Estimates for ideal, clean interfaces

When a film of NiAl (110) on rock salt-type BaO (110) is calculated with ML-estimated r²SCAN+rVV10 (remark: this method failed a lab check: a work of adhesion's change between two substrates), the work of separation is 1.32 J m⁻².
When vacancy-ordered double perovskite Cs$_2$ZrCl$_6$ (111) on a rhombohedral RbHoS$_2$ (0001) substrate is calculated with ML-estimated r²SCAN+rVV10, the work of separation is 0.25 J m⁻².
We ran ML-estimated r²SCAN+rVV10 on a film of CoAl (110) on fluorite-type ThO$_2$ (111) (remark: this method failed a lab check: a work of adhesion's change between two substrates) and found that its work of separation is 1.1 J m⁻².
We ran ML-estimated r²SCAN+rVV10 on Ta(110) on HfSiO4(100) (zircon structure) (remark: this method failed a lab check: a work of adhesion's change between two substrates) and found that its work of separation is 1.61 J m⁻².